Estimated by a model fitted to DFT

Pnnm Zr2Se(010) on Pmn21 Cu2CdSiS4(010); ML-r2SCAN+rVV10 (remark: this method failed a lab check: work of separation); W_sep 1.89 J/m²
Sc(0001) in contact with fluorite-type CdF2(111); ML-r2SCAN+rVV10 (remark: this method failed a lab check: a work of adhesion's change between two substrates); W_sep 3.75 J/m²
hexagonal PbI2(0001) [4H polytype]/orthorhombic La3TaO7(110); ML-r2SCAN+rVV10; W_sep 0.44 J/m²
InSe(0001) [P-6m2]/α-GaGeTe(0001); ML-r2SCAN+rVV10; W_sep 0.25 J/m²
TaN(10-10) [P-6m2]/hexagonal PdTe(10-10); ML-r2SCAN+rVV10; W_sep 0.58 J/m²
cubic HfW2(110)/NaTl-type LiGa(110); ML-r2SCAN+rVV10; W_sep 3.17 J/m²
Pm-3m ErMg(111) on R-3m KLaTe2(0001); ML-r2SCAN+rVV10 (remark: this method failed a lab check: work of separation); W_sep 0.55 J/m²
cubic CoSi(110)/fluorite CaF2(110); ML-r2SCAN+rVV10 (remark: this method failed a lab check: work of separation); W_sep 0.52 J/m²